formula  functional  remark  static dielectric constant
amorphous Fe91Hf9 oxide  ML-r2SCAN  a learned potential made the glass  16.0
amorphous Ge46Te25Ti18Nb11 oxide  ML-r2SCAN  a learned potential made the glass  13.3
Zr<sub>0.87</sub>Ti<sub>0.1</sub>Hf<sub>0.03</sub>O<sub>2</sub> glass  ML-r2SCAN  a learned potential made the glass  24.3
Si<sub>0.77</sub>Ta<sub>0.23</sub>O<sub>x</sub>N<sub>y</sub> glass (N/(N+O) = 0.45)  ML-r2SCAN  a learned potential made the glass  8.7
Te<sub>0.52</sub>K<sub>0.36</sub>Zr<sub>0.12</sub>O<sub>1.46</sub> glass  ML-r2SCAN  a learned potential made the glass  13.5
C<sub>59</sub>Co<sub>9</sub>H<sub>4</sub>Si<sub>28</sub> glass (2.698 g/cc)  ML-r2SCAN  a learned potential made the glass  15.2
Bi<sub>46</sub>Te<sub>37</sub>Tl<sub>17</sub> glass  ML-r2SCAN  a learned potential made the glass  37.8
Si<sub>0.72</sub>B<sub>0.18</sub>Al<sub>0.1</sub>O<sub>1.86</sub> glass  ML-r2SCAN  a learned potential made the glass  3.90
Si<sub>0.51</sub>In<sub>0.49</sub>O<sub>1.755</sub> glass  ML-r2SCAN  a learned potential made the glass  9.1
Al<sub>0.48</sub>Ta<sub>0.42</sub>Hf<sub>0.1</sub>O<sub>1.97</sub> glass  ML-r2SCAN  a learned potential made the glass  13.1
Bi<sub>0.55</sub>In<sub>0.45</sub>O<sub>1.5</sub> glass  ML-r2SCAN  a learned potential made the glass  21.3
In<sub>23</sub>S<sub>77</sub> glass  ML-r2SCAN  a learned potential made the glass  11.8
amorphous Te51La49 oxide  ML-r2SCAN  a learned potential made the glass  18.1
Zn<sub>0.44</sub>Ti<sub>0.38</sub>Li<sub>0.18</sub>O<sub>1.29</sub> glass  ML-r2SCAN  a learned potential made the glass  18.9
amorphous Hf69Sc31 oxynitride with 50% N  ML-r2SCAN  a learned potential made the glass  24.7
Ba<sub>0.61</sub>Pb<sub>0.39</sub>O glass  ML-r2SCAN  a learned potential made the glass  15.4